crystal  space group  case  functional  remark  result
CdBe4Te5  I-4, tetragonal  -  ML-r2SCAN, quasi-harmonic to first order  -  r²SCAN orientation-averaged coefficient of linear thermal expansion at 300 K 8.7 ×10⁻⁶ K⁻¹
BaMn(CO3)2  R-3c  -  ML-r2SCAN+U  without LO-TO splitting  top zone-centre optical mode 1420 cm^-1
bilayer of Zr2AsBr2  -  -  ML-r2SCAN+rVV10  this method failed a lab check  work of separation 0.272 J m-2
Sc/GaN(0001) Schottky contact  -  -  ML-r2SCAN  -  γ_int -5.31 J m-2
hexagonal Re(0001)/cubic SrTl(111) interface, coincidence cell 2  -  -  ML-r2SCAN+rVV10  this method failed a lab check  work of separation 2.28 J m-2
CaMg5  P6/mmm  -  ML-r2SCAN  -  intrinsic resistivity at 300 K 10.0 μΩ-cm
ScTi2GeC2  P63/mmc  (10-12) surface  ML-r2SCAN  -  electron work function 3.48 eV
bilayer CaI2O6  -  -  ML-r2SCAN+rVV10  this method failed a lab check  work of separation 0.658 J m-2
Y3Mo4Hf  R-3m  (10-11) surface  ML-r2SCAN  -  surface energy per unit area 1.35 J m-2
Ca2Au4InSi3  C2  -  ML-r2SCAN  -  bulk elastic modulus 91 GPa
AlP  Pmc21  (001) surface  ML-r2SCAN  -  surface energy per unit area 1.01 J m-2
amorphous Si84Zr11Ti5 oxide  -  -  ML-r2SCAN+rVV10  a learned potential made the glass  Young's modulus 65 GPa
monolayer Bi2Te3 on Ir(111)  -  -  ML-r2SCAN+rVV10  -  unrelaxed work of separation W_sep 1.63 J m-2
F in Cu at 400 K  -  -  ML-r2SCAN  -  grain boundary segregation free energy -1.01 eV
SrDyCuSe3  Pnma, orthorhombic  -  ML-r2SCAN  -  electron band mass 0.60 m0
NbRuSb  F-43m, cubic  point defect Se(Sb)  ML-HSE06  further charges may be stable  E(+/0) - E_VBM 0.99 eV
DyLuO2S  P3m1, trigonal  -  ML-r2SCAN  -  hole mass 1.08 m0
HfFe8  I4/mmm, tetragonal  point defect Va(Hf)^{×}, hafnium chemical potential at its upper limit  ML-r2SCAN  -  ΔE_f 2.99 eV
Ti4Zn2PPd8Au2  Pmc21, orthorhombic  -  ML-r2SCAN  -  shear modulus G 50 GPa
Ba4Ga8Sn4Se21S3  P1, triclinic  -  ML-r2SCAN, quasi-harmonic to first order  -  r²SCAN orientation-averaged coefficient of linear thermal expansion at 300 K 12.4 ×10⁻⁶ K⁻¹
Y0.5Bi0.5ScO3/PbSnO3 on BaSnO3(001)  -  -  an ML model of a dielectric-dependent hybrid + SOC  this method failed a lab check  valence band offset of Y0.5Bi0.5ScO3 with respect to PbSnO3 0.20 eV
Rb2KGaF6  I4/m, tetragonal  -  ML-HSE06  -  predicted E_gap 8.53 eV
Al72AsS72N23  P3m1, trigonal  -  ML-HSE06  -  predicted E_gap 2.73 eV
amorphous Si0.45Ta0.28La0.27O1.002N0.668  -  -  an ML model of a learned potential  -  ρ 5.60 g/cm^3